Calculated results with some random noise added

## HfZrO4 (Pc), N on O's site next to a vacancy of O, an ordered alloy
approximate HSE06 results
remark: a level of N_O–v_O may be missing
transition level below conduction band (-2/-3): 0.52 eV

## quartz-type GeO2, O vacancy
approximate HSE06 results
charge transition level (+2/0) below the conduction band minimum: 2.98 eV

## wurtzite ZnO, missing Zn atom
approximate HSE06 results
distance of the 0/-1 level below the conduction band: 1.7 eV

## silicon, N_Si-Sn_Si pair
approximate HSE06 results
depth of the +1/0 level below the CBM: 0.6 eV

## InGaZnO4 (P2/m), vacant In site, an ordered alloy
approximate HSE06 results
energy of the -2/-3 transition below the conduction band bottom: 1.99 eV